Estimated by a model fitted to DFT

Formula; Theory; Remark; Work of separation [J/m²]
TaN(10-11) [P-6m2] on NaErS2(10-11); ML-predicted r2SCAN+rVV10; this method failed a lab check: work of separation; 1.84
Cu3Al(001) on Pt2Si(112); ML-predicted r2SCAN+rVV10; -; 2.96